Estimated by a model fitted to DFT

- monoclinic ZrO2, first-neighbour pair formed by substitutional C on the O site and an extra O atom between lattice sites: ML-HSE06 (remark: shallow levels aren't counted) transition level above valence band (+4/+2) 2.6 eV
- sapphire (Al2O3), complex of B in place of one Al atom and a N atom occupying an O site: surrogate HSE06 (remark: shallow levels aren't counted) location of ε(0/-1) above the valence band edge 2.95 eV
- polar orthorhombic HfO2, nitrogen at an oxygen site paired with an extra, interstitial lithium atom: ML-predicted HSE06 (remark: shallow levels aren't counted) thermodynamic +6/+4 level above the valence band 1.03 eV
- β-Si3N4 (P63/m), nearest-neighbour pair of substitutional In on the Si site and a single P atom replacing N: ML-HSE06 (remark: shallow levels aren't counted) transition level above valence band (-1/-3) 5.64 eV
- HfZrO4 (Pc), 1NN complex of Zn at a site normally held by Hf with Sc at a site normally held by Hf, an ordered alloy: ML-predicted HSE06 (remark: shallow levels aren't counted) energy of the 0/-1 transition above the valence band top 0.99 eV
- beta-Ga2O3 (C2/m), Cr interstitial as a nearest neighbour of the Na_i defect: ML-predicted HSE06 (remark: shallow levels aren't counted) (+3/+2) level measured from the valence band maximum 2.45 eV
- Si-I, Fe-on-Si substitution next to a single Co interstitial: ML-estimated HSE06 (remark: shallow levels aren't counted) location of ε(+1/0) above the valence band edge 1.02 eV
- wurtzite AlN (P63mc), one Mn atom in an interstitial position next to Ga occupying one N site: ML-estimated HSE06 (remark: shallow levels aren't counted) -1/-2 level relative to the VBM 4.94 eV
- hexagonal GaN, nearest-neighbor pair of Sr substituting for Ga and an Al_Ga substitution: surrogate HSE06 (remark: shallow levels aren't counted) ε(0/-1) − E_V 0.69 eV
- zinc-blende ZnTe, Ga on Te's site next to N on Te's site: estimated HSE06 (remark: shallow levels aren't counted) transition level above valence band (+2/0) 0.33 eV
- 3C-SiC, nearest-neighbor pair of Ge replacing a Si atom and Br on the C site: ML-HSE06 (remark: shallow levels aren't counted) ε(+3/+2) − E_V 1.38 eV
- C (Fd-3m), S on C's site next to interstitial Be: ML-estimated HSE06 (remark: shallow levels aren't counted) thermodynamic 0/-1 level above the valence band 4.75 eV
- hafnon, HfSiO4, complex of an extra H atom between lattice sites and the W-on-Hf substitution at nearest-neighbour separation: ML-HSE06 (remark: shallow levels aren't counted) transition level above valence band (-2/-3) 6.51 eV
- 2H-MoS2 (P63/mmc), F replacing a S atom next to an extra, interstitial Cu atom: ML-predicted HSE06 (remark: shallow levels aren't counted) position of the +2/+1 level above the VBM 0.1 eV
- zinc-blende GaAs (F-43m), Si_As-Cl_i pair: estimated HSE06 (remark: shallow levels aren't counted) thermodynamic charge transition level (0/-2) from the valence band 1.17 eV
- cubic Y2O3 (Ia-3), one Cl atom in place of a host O atom and N substituting for O side by side: surrogate HSE06 (remark: shallow levels aren't counted) ε(0/-1) referenced to the valence band edge 5.33 eV